Surrogate-model predictions

At the ML-predicted r²SCAN+rVV10 level, Pd(111) on WB(112) (α-MoB structure) (remark: this method has passed no lab check, and failed one on pairs that react) shows a work of separation (WoS) of 4.15 J/m^2.
At the ML-predicted r²SCAN+rVV10 level, a Pm3̄m PaIr₃ (111)/R3̄m PtCoO₂ (0001) stack shows a work of interfacial separation of 5.95 J/m^2.
According to ML-predicted r²SCAN+rVV10, a Pm3̄m RuAl (100)/Cmcm Fe₃Al₂Si₄ (010) stack has a work of interfacial separation of 6.29 J/m^2.
At the ML-predicted r²SCAN+rVV10 level, P6/mmm LaCu2(10-10) on I-42d CuInSe2(110) (remark: this method failed a lab check: work of separation) shows a work of interfacial separation of 1.87 J/m^2.
According to ML-predicted r²SCAN+rVV10, Pm-3m ScAl3(111) on Cmcm CrB(021) has a work of interfacial separation of 4.62 J/m^2.
According to ML-predicted r²SCAN+rVV10, P4/mmm SrNb4O6(001) on I-42m Cu2HgSiTe4(001) (remark: this method failed a lab check: work of separation) has a work of interfacial separation of 1.08 J/m^2.
According to ML-predicted r²SCAN+rVV10, Pb (111) on top of Pd₂Si (112̄1) (remark: this method has passed no lab check, and failed one on pairs that react) has a work of separation (WoS) of 1.57 J/m^2.
According to ML-predicted r²SCAN+rVV10, a Pm3̄m TbZn (100)/Pm3̄m CsPbBr₃ (110) stack (remark: this method failed a lab check: work of separation) has a work of interfacial separation of 1.65 J/m^2.
According to ML-predicted r²SCAN+rVV10, Ce(111) on GeO2(100) (rutile structure) (remark: this method failed a lab check: a work of adhesion's change between two substrates) has a work of separation (WoS) of 4.07 J/m^2.
According to ML-predicted r²SCAN+rVV10, P4/mmm CuAu(110) on I4/mmm Ba2SnO4(001) (remark: this method failed a lab check: work of separation) has a work of interfacial separation of 0.78 J/m^2.
According to ML-predicted r²SCAN+rVV10, an I4₁/amd YSi₂ (103)/Pnnm CaCl₂ (010) stack (remark: this method failed a lab check: work of separation) has a work of interfacial separation of 0.49 J/m^2.
According to ML-predicted r²SCAN+rVV10, a Pm3̄m LaCd (110)/Fd3̄m LuIr₂ (100) stack has a work of interfacial separation of 3.17 J/m^2.
According to ML-predicted r²SCAN+rVV10, an I4/mmm Pt₂Si (100)/I4₁/a SrMoO₄ (001) stack (remark: this method failed a lab check: work of separation) has a work of interfacial separation of 0.6 J/m^2.
According to ML-predicted r²SCAN+rVV10, a Pnma NiSi (001)/P6₃/mmc PtSn (101̄0) stack has a work of interfacial separation of 2.15 J/m^2.
At the ML-predicted r²SCAN+rVV10 level, a Cmcm SrSn (010)/R3̄m Bi₄Te₃ (101̄4) stack (remark: this method failed a lab check: work of separation) shows a work of interfacial separation of 0.95 J/m^2.
According to ML-predicted r²SCAN+rVV10, Cmc21 Ca3Ti2O7(100) on Fm-3m Ar(100) has a work of interfacial separation of 0.19 J/m^2.